Estimates, from a fitted model

Columns: ML-estimated hardness [GPa]; ML-estimated formation enthalpy [eV/atom]
KBaTaS4 is 1.50, -1.66
Gd2Co2H is 3.79, -0.32
Co0.6W1.4FePd is 7.6, -0.04
Fe2NiP2 is 8.0, -0.54
Ti3AlB2 is 12.6, -0.70
RuAl3 is 6.8, -0.53
Co3Re is 6.5, -0.01
Mn6Nb2Ge4Ru5 is 7.0, -0.33